formula	space group	system	method	remark	result
Y-Mg-Nb compound YMg4Nb3	P4/mmm, tetragonal	-	ML-r2SCAN	-	intraband plasma frequency 3.54 eV
tetragonal AgInSe2 (101)/trigonal SnS2 (0001) heterojunction	-	-	ML-r²SCAN+rVV10 with HSE06 band edges	-	valence band step from SnS2 to AgInSe2 1.45 eV
Au5Sn contact on c-BN (110)	-	-	ML-r²SCAN with HSE06 band edges	this method failed a lab check	ΦBn 2.29 eV
KIrSe2 (potassium iridium selenide)	P-3m1, trigonal	(0001) face	ML-r²SCAN+rVV10	-	ionization potential (IP) 1.33 eV
Mg6CoN5	P63/mcm	-	ML-r²SCAN and HSE06	-	optical dielectric constant 5.26
ZrY on amorphous HfO2	-	-	ML-r2SCAN	a learned potential made the glass; this method failed a lab check	eWF 3.31 eV
CuAg6Mg	C2/m	-	ML-r2SCAN	-	B0 101 GPa
CaBiCuS3	P21/m	neutral S vacancy, S-rich	ML-r2SCAN	-	E_f 2.19 eV
Tl (0001)/Ta3N5 (110) stack	-	-	ML-r²SCAN+rVV10 with HSE06 band edges	-	ΦBn 0.27 eV
MnPtO4	Cmmm	-	ML-r²SCAN+U	-	enthalpy of formation -1.28 eV atom⁻¹
MgMn5Se6 (magnesium manganese selenide)	C2/m, monoclinic	-	ML-r²SCAN+rVV10	without LO-TO splitting	top zone-centre optical mode 235 cm⁻¹
amorphous N0.6Ti0.4O2.3 on GaN	-	-	ML-r²SCAN with hybrid band edges	a learned potential made the glass; this method failed a lab check	conduction band step from GaN to N0.6Ti0.4O2.3 1.30 eV
BaGa2AlGe	I4mm	-	ML-r2SCAN	-	shear modulus μ 30.0 GPa
In4SbAs3	F-43m, cubic	Sn replacing In (Sn_In)	ML-HSE06	further charges may be stable	(+1/0) thermodynamic transition level above the valence band edge 0.27 eV
CaSc2O4 (calcium scandium oxide)	Cmcm, orthorhombic	Vac_Sc migration, ion charge: 2, path: the easiest	ML-r²SCAN on a learned potential's paths	-	migration energy 1.99 eV
B5O3N3	Pmmn, orthorhombic	at 300 K	ML-r2SCAN	-	lattice thermal conductivity without isotope scattering 60 W m⁻¹ K⁻¹